Estimates, from a fitted model

# ML-estimated electrical resistivity [μΩ-cm]
K(CrSe)$_{2}$ | 173
Tb$_{2}$Ni$_{3}$Ge$_{6}$ | 58
Mo$_{3}$SnC | 51
Al4V | 62
CePtPb2.8Pd1.2 | 69
Ti2SiC | 25.9
Co$_{2}$Mn$_{0.94}$Fe$_{0.06}$Pd | 16.4
Tl$_{2}$Pd$_{3}$ | 50
Ta$_{7}$Au$_{3}$B$_{8}$ | 36.5
KIr$_{2}$O$_{6}$ | 282
Sc11Ga10 | 69
IrYb$_{3}$ | 79
HfMg$_{3}$Mn$_{8}$FeSi$_{7}$ | 187
Ce$_{2}$InPd$_{2}$ | 88
Cd₃CePd₂ | 32.9
BaTm$_{2}$In$_{9}$ | 31.7
LaAl$_{1.66}$Si$_{0.34}$ | 85
HfMgGa | 72
Al3Si | 8.2
FeTe4 | 165
LaRh1.2Pt0.8As2 | 88
DyCd$_{2}$Al$_{2}$C | 76
CeCuSb$_{3}$ (space group I4mm, tetragonal) | 120
YHo$_{4}$Mg (space group F$\bar{4}$3m, cubic) | 103
NbOGe | 110
YbCoSn$_{3}$ | 66
Ti$_{3}$Ge$_{2}$ (space group P4/mbm, tetragonal) | 94
CoTaO2 | 88
Lu$_{0.3}$Tm$_{0.7}$Sb | 36.9
Ca(RhNi)2 | 26.0
Zr$_{2}$Te$_{2}$P (space group R$\bar{3}$m, rhombohedral) | 85
HoCr | 103